None of the values below was calculated or measured; each is a machine-learned estimate of what the named method would yield. Some random noise has been added.

Entry for interstitial sodium next to a hafnium substitutional in diamond-cubic germanium: estimated hybrid DFT (HSE06) E_bind for neutral defects (isolated defects minus complex) = about 1.0 eV.
The entry for interstitial Hf next to interstitial Ru in diamond cubic Si (Fd-3m) records the estimated hybrid DFT (HSE06) pair binding energy (positive if bound) for neutral defects as 1.3 eV.
Estimated hybrid DFT (HSE06) puts the total binding energy (neutral cluster relative to all its separate neutral parts, positive if bound) for a cluster of two P and one In substituted next to a vacancy in diamond cubic Si (Fd-3m) at 5.09 eV.
Modelling a complex of a rhenium-for-germanium substitution and a tin-for-germanium substitution in zinc-blende Si$_{0.5}$Ge$_{0.5}$ (#216, an ordered alloy) with estimated hybrid DFT (HSE06), one finds that the binding energy (positive if they attract) (between neutral defects) is 0.0 eV.
Our estimated hybrid DFT (HSE06) estimate of the interstitial binding energy (relative to the existing neutral cluster and a distant neutral interstitial, positive if bound) for diamond-cubic Ge (Fd-3m) containing the Ru_i defect attached to the Al2V complex is 3.3 eV.
Within the estimated hybrid DFT (HSE06) approximation, the complex binding energy for neutral defects (energy cost of separating the pair) for the Ba–Nb complex (Ba_Ge–Nb_i) in zinc-blende SiGe (F-43m, an ordered alloy) takes the value 2.28 eV.
For a complex of carbon at the germanium position and a fluorine interstitial defect in zinc-blende SiGe (No. 216, an ordered alloy), the estimated hybrid DFT (HSE06) E_bind (isolated defects minus complex) for neutral pair from neutral constituents is 1.01 eV.
Q: What is the estimated hybrid DFT (HSE06) interstitial trapping energy (energy before capture minus energy after, neutral charge states throughout) for a single Ni interstitial added to the vacancy-centred Bi3V cluster in diamond-cubic Ge (Fd-3m)? A: 1.4 eV.
If you need the binding energy E_b (positive means attraction) for neutral pair from neutral constituents for manganese in an interstitial position next to substitutional magnesium in Ge (germanium), estimated hybrid DFT (HSE06) gives 2.09 eV.
Estimated hybrid DFT (HSE06) binding energy of the complex for neutral defects (energy released on pairing) for interstitial Na paired with interstitial vanadium in α-germanium: about 0.71 eV.
Evaluating the binding energy (positive if they attract) (between neutral defects) for the boron interstitial adjacent to nitrogen at the silicon position in zinc-blende Si0.5Ge0.5 (F-43m, cubic, ordered alloy) with estimated hybrid DFT (HSE06) gives 3.7 eV.
The table lists the estimated hybrid DFT (HSE06) binding energy (positive if they attract) (between neutral defects) for a Pd interstitial complexed with a substitutional Te impurity in diamond cubic elemental silicon as 0.6 eV.
The estimated hybrid DFT (HSE06) number for the binding energy (positive if they attract) (between neutral defects) of Cu on Si's site next to Sr on Si's site in zinc-blende SiGe (F-43m, an ordered alloy) is 1.53 eV.
We consider the nickel–tin complex (Ni_{Si}–Sn_{Si}) in silicon-I, for which the estimated hybrid DFT (HSE06) pair binding energy for neutral defects (isolated defects minus complex) is about 0.5 eV.
The estimated hybrid DFT (HSE06) value of the binding energy of the complex (positive = bound) for neutral pair from neutral constituents for Mn_Ge-O_Ge in α-Ge is about 1.99 eV.
With exchange and correlation described by estimated hybrid DFT (HSE06), the capture energy (drop in energy on adding one neutral interstitial to the neutral cluster) for the defect in silicon made by adding an extra Na atom between lattice sites to a vacancy with three As on neighbouring lattice sites is about 2.5 eV.
